| Formula | Symmetry | Case | Theory | Remark | Result |
|---|---|---|---|---|---|
| tetragonal SnO$_2$ (100)/cubic Rb$_2$O (111) stack | - | - | ML-r2SCAN+rVV10 with HSE06 band edges | - | VBO (film − the substrate) -2.71 eV |
| As$_9$Se$_{71}$S$_{20}$ glass | - | - | ML-r2SCAN+rVV10 | a learned potential made the glass | Young's modulus (Y) 11.3 GPa |
| 83TiO$_2$·17La$_2$O$_3$ glass | - | - | ML-r2SCAN+rVV10 | a learned potential made the glass | Young's modulus (Y) 106 GPa |
| 72SiO$_2$·28PbO glass | - | - | ML-r2SCAN+rVV10 | a learned potential made the glass | formation energy -2.63 eV/atom |
| Zr$_{30}$N$_{39}$H$_{31}$ glass (2.031 g/cm3) | - | - | ML-r2SCAN | a learned potential made the glass | static k value 17.5 |
| FeAl$_2$Se$_4$ | I-4 | F-for-Se substitution | ML-HSE06 | further charges may be stable | trap level E$_t$ − E$_v$ (1+/0) 1.46 eV |
| CaCd$_4$Fe$_2$ | Cmmm | (113) surface | ML-r2SCAN | - | work function φ 3.81 eV |
| Lu$_5$Ge$_3$ | I4/mcm | - | ML-r2SCAN, quasi-harmonic to first order | - | r²SCAN orientation-averaged coefficient of linear thermal expansion at room temperature 12.1 ×10⁻⁶ K⁻¹ |
| Ca$_5$GeSe$_6$ | C2/m | - | ML-r2SCAN+rVV10 | without LO-TO splitting | maximum zone-center phonon frequency (no LO-TO splitting) 234 cm^-1 |
| KNaAl$_2$H$_8$ | R-3m | - | ML-r2SCAN | - | bulk elastic modulus 14.0 GPa |
| RbY$_4$C$_5$ | Cmcm | (100) surface | ML-PBEsol | - | surface energy γ 0.33 J m⁻² |
| C13H13FO4 | Fdd2 | - | ML-r2SCAN and r2SCAN+rVV10 | - | low-frequency dielectric constant 3.65 |
| La$_6$Zr$_8$C$_6$Se$_3$N$_4$ | P-3m1 | - | ML-r2SCAN+rVV10 | - | formation energy -1.37 eV/atom |
| NaCl-type KH (100)/cubic BaSnO$_3$ (110) stack | - | - | ML-r2SCAN+rVV10 with HSE06 band edges | - | VBO (film − the substrate) 2.00 eV |
| LuHf$_4$N$_5$ | R-3m | - | ML-r2SCAN | without LO-TO splitting | maximum zone-center phonon frequency (no LO-TO splitting) 563 cm^-1 |
| SnTa$_4$Se$_8$ | P6$_3$/mmc | (11-24) surface | ML-r2SCAN | - | surface energy γ 0.56 J m⁻² |